Predictions of a model fitted to DFT (not first-principles results)

| formula | space group | theory | predicted band gap [eV] |
|---|---|---|---|
| ScCeK₆Br₁₆ | R3̄m | ML-HSE | 0.95 |
| Nb₄RbCs₇F₂₈ | P1̄ | ML-HSE | 6.39 |
| ScNaSe₂ | R3̄m | ML-GW (G₀W₀@r²SCAN) | 2.88 |
| Ga₂TeH₂PdO₈ | P1 | ML-HSE | 2.89 |
| TiZnKOF₅ | Imma | ML-HSE | 4.95 |
| Y3O3(OH)S | R-3m | ML-G0W0 with spin-orbit coupling | 4.74 |
| Hg₃MnMg₃Te₂Se₅ | P4bm | ML-DD-r²SCANH with spin-orbit coupling | 1.35 |
| Zn₂MgLu | Fm3̄m | ML-HSE | 0.00 |
| BiZn2MnSe4 | I-42m | ML-HSE | 0.00 |
| Al₂SrO₄ | P2₁2₁2₁ | ML-HSE | 5.97 |
| NiEuB₃O₇ | P3m1 | ML-HSE | 2.33 |
| Rb10Se4S | I4/m | ML-HSE | 2.72 |
| NbAuS₃ | P2₁/m | ML-HSE | 0.04 |
| K₂Ge₂Ti₂O₇ | P3̄m1 | ML-HSE | 3.97 |
| PdTe₂O₃F₄ | Pmn2₁ | ML-HSE06+D3 | 3.52 |
| AuCdH₄ | I4̄ | ML-HSE | 0.85 |